{"formula": "La4CuSi4", "sg": "C2/m", "case": "(112) surface", "xc": "ML-r²SCAN", "tensile surface stress averaged over directions [N/m]": 1.08}
{"formula": "RbScO₂", "sg": "P-1", "case": "(110) facet", "xc": "ML-r²SCAN+U", "tensile surface stress averaged over directions [N/m]": 0.79}
{"formula": "Sc₂IrAl", "sg": "Fm-3m", "case": "(331) facet", "xc": "ML-r²SCAN", "tensile surface stress averaged over directions [N/m]": 2.13}
{"formula": "Y₄CuHg", "sg": "C2/c", "case": "(010) facet", "xc": "ML-r²SCAN+rVV10", "tensile surface stress averaged over directions [N/m]": 0.64}
{"formula": "K₃Te₂Pd₄Se₁₀", "sg": "C2/m", "case": "(201) facet", "xc": "ML-r²SCAN+rVV10", "tensile surface stress averaged over directions [N/m]": 0.23}
{"formula": "KAsTeS", "sg": "Cc", "case": "(10-1) facet", "xc": "ML-r²SCAN+rVV10", "tensile surface stress averaged over directions [N/m]": 0.12}
{"formula": "BaVO3", "sg": "P21/m", "case": "(001) surface", "xc": "ML-r²SCAN+U", "tensile surface stress averaged over directions [N/m]": 0.35}
{"formula": "Ti5NbSb2", "sg": "P-4m2", "case": "(100) surface", "xc": "ML-r²SCAN", "tensile surface stress averaged over directions [N/m]": 1.53}
{"formula": "Hf₆C₅N", "sg": "C2/m", "case": "(100) facet", "xc": "ML-r²SCAN", "tensile surface stress averaged over directions [N/m]": 2.67}
{"formula": "Pd₅Se₄", "sg": "P2₁/c", "case": "(010) facet", "xc": "ML-r²SCAN", "tensile surface stress averaged over directions [N/m]": 0.66}
{"formula": "La₃Sn₂Al₄", "sg": "C2/m", "case": "(010) facet", "xc": "ML-r²SCAN", "tensile surface stress averaged over directions [N/m]": 0.89}
{"formula": "Li₂MnGeSe₄", "sg": "Pmn2₁", "case": "(010) facet", "xc": "ML-r²SCAN", "tensile surface stress averaged over directions [N/m]": 0.11}
{"formula": "Sc₄AsS₂", "sg": "Cmcm", "case": "(131) facet", "xc": "ML-r²SCAN+rVV10", "tensile surface stress averaged over directions [N/m]": 1.38}
{"formula": "YTiB₄", "sg": "Pbam", "case": "(010) facet", "xc": "ML-r²SCAN", "tensile surface stress averaged over directions [N/m]": 0.67}
{"formula": "LaGa2P3", "sg": "Pc", "case": "(210) surface", "xc": "ML-r²SCAN+rVV10", "tensile surface stress averaged over directions [N/m]": 0.58}
{"formula": "Cs₁₂InAsI₃O₁₉", "sg": "Cmm2", "case": "(111) facet", "xc": "ML-r²SCAN", "tensile surface stress averaged over directions [N/m]": 0.20}
{"formula": "Mo₃GeY", "sg": "Cmcm", "case": "(130) facet", "xc": "ML-r²SCAN", "tensile surface stress averaged over directions [N/m]": 2.15}
{"formula": "Cu₃VO₄", "sg": "P2/c", "case": "(121) facet", "xc": "ML-r²SCAN+U", "tensile surface stress averaged over directions [N/m]": 0.79}
{"formula": "Ca₂ZnF₆", "sg": "Cmce", "case": "(100) facet", "xc": "ML-r²SCAN", "tensile surface stress averaged over directions [N/m]": 0.48}
{"formula": "La₂Tm₂MnS₈", "sg": "C2/c", "case": "(10-1) facet", "xc": "ML-r²SCAN", "tensile surface stress averaged over directions [N/m]": 0.78}
{"formula": "Mn2Rh3Mg5", "sg": "Cmc21", "case": "(010) surface", "xc": "ML-r²SCAN", "tensile surface stress averaged over directions [N/m]": 1.06}
{"formula": "HoZnAl", "sg": "Pnma", "case": "(001) facet", "xc": "ML-r²SCAN", "tensile surface stress averaged over directions [N/m]": 1.04}
{"formula": "B₃C₁₀N₃", "sg": "Cm", "case": "(111) facet", "xc": "ML-r²SCAN", "tensile surface stress averaged over directions [N/m]": 0.14}
{"formula": "SrAl₄Ge₃", "sg": "P4/mmm", "case": "(101) facet", "xc": "ML-r²SCAN", "tensile surface stress averaged over directions [N/m]": 0.91}